compound & space group & case & method & remark & transition level above valence band (+1/0) [eV] \\
\hline
InAlAs2 & I-42d & Sr substitutional on In (Sr_In) & ML-HSE06 hybrid DFT & further charges may be stable & 0.06 \\
Zn3GaAlSe6 & R3 & vanadium substitutional on Zn & ML-r²SCAN with HSE06 band edges & further charges may be stable & 1.35 \\
Al27As26N & P1 & Si substitutional on N (Si_N) & ML-DD-RSH-CAM & further charges may be stable & 0.66 \\
cesium metatitanate (Cs2TiO3) & Cmce & Sr substitutional on Cs (Sr_Cs) & ML-DD-RSH-CAM & further charges may be stable & 6.27 \\
MgAlSiN3 & Cc & N vacancy & ML-HSE06 hybrid DFT & further charges may be stable & 4.09 \\
Mg3Al4C4S & R-3m & S self-interstitial (S_i) & ML-r²SCAN with HSE06 band edges & further charges may be stable & 0.64 \\
Ca3AlN3 & P21/c & Li substitutional on Ca (Li_Ca) & ML-DD-RSH-CAM & further charges may be stable & 0.44 \\
Li2ZnSnS4 & Pc & antisite Li on the S sublattice (Li_S) & ML-HSE06 hybrid DFT & further charges may be stable & 2.30 \\
CaMnO3 & I4/mcm & Pm on Ca's site & ML-HSE06 hybrid DFT & further charges may be stable; 4f levels left out & 2.25 \\
SrVO2(OsO3)F & Pbca & Nb substitutional on vanadium (Nb_V) & ML-r²SCAN with HSE06 band edges & further charges may be stable & 0.61 \\
SrCa2Sb2 & R-3m & interstitial Ca & ML-HSE06 hybrid DFT & further charges may be stable & 1.73 \\
MgZnTe2 & I-42d & Al substitutional on Mg (Al_Mg) & ML-r²SCAN+rVV10 with HSE06 band edges & further charges may be stable & 2.53 \\
Cu4SnP10 & R3m & interstitial H & ML-r²SCAN with HSE06 band edges & further charges may be stable & 0.95 \\
KNdS2 & R-3m & Mg substitutional on Nd (Mg_Nd) & ML-r²SCAN+rVV10 with HSE06 band edges & further charges may be stable; 4f levels left out & 0.68 \\
C6H12ClNO3 & P21 & F substitutional on O (F_O) & ML-r²SCAN with HSE06 band edges & further charges may be stable & 3.21 \\
Zn3Mo2O9 & P21/m & Al substitutional on Zn (Al_Zn) & ML-r²SCAN with HSE06 band edges & further charges may be stable & 3.39 \\
CdSiAsP & Cc & Nb on Si's site & ML-DD-RSH-CAM & further charges may be stable & 0.50 \\
AuKSe2 & I-42d & antisite K on the Au sublattice (K_Au) & ML-HSE06 hybrid DFT & further charges may be stable & 0.32 \\
YSi3N5 & P212121 & Zr substitutional on Y (Zr_Y) & ML-HSE06 hybrid DFT & further charges may be stable & 3.28 \\
double perovskite Cs2NaErCl6 & - & Tb substitutional on Na (Tb_Na) & ML-HSE06 hybrid DFT & further charges may be stable; 4f levels left out & 6.11 \\
ErSc$_{3}$O$_{6}$ & C2 & Er-site Ni & ML-r²SCAN with HSE06 band edges & further charges may be stable; 4f levels left out & 1.28 \\
MgZrN2 & R-3m & H interstitial defect (H_i) & ML-DD-RSH-CAM & further charges may be stable & 2.17 \\
Ni2Sc2O7 & Fd-3m & Cl substitutional on O (Cl_O) & ML-r²SCAN with HSE06 band edges & further charges may be stable & 1.86 \\
C8H6CuN3 & P21/c & S substitutional on N (S_N) & ML-HSE06 hybrid DFT & further charges may be stable & 1.21 \\
Mg6Zn3Cd3Se4S8 & I-42m & In substitutional on Cd (In_Cd) & ML-r²SCAN+rVV10 with HSE06 band edges & further charges may be stable & 2.77 \\
ZnAl2GeSb4 & Pmn21 & vanadium substitutional on Ge & ML-r²SCAN with HSE06 band edges & further charges may be stable & 0.01 \\
Rh2O3(II)-type gallium sesquioxide & - & O self-interstitial (O_i) & ML-r²SCAN with HSE06 band edges & further charges may be stable & 1.43 \\
CaVO3F & Pcca & Cl substitutional on O (Cl_O) & ML-HSE06 hybrid DFT & further charges may be stable & 2.56 \\
Mg2IBr3 & P-3m1 & interstitial Br & ML-HSE06 hybrid DFT & further charges may be stable & 1.71 \\
AgAl3As2S2 & P-4m2 & antisite S on the As sublattice (S_As) & ML-HSE06 hybrid DFT & further charges may be stable & 2.18 \\
Hf10Si2N14O3 & P-3m1 & N-site vacancy (V_N) & ML-DD-RSH-CAM & further charges may be stable & 2.82 \\
Sr3Al3Ge2SbO14 & P321 & W on Sb's site & ML-HSE06 hybrid DFT & further charges may be stable & 3.98 \\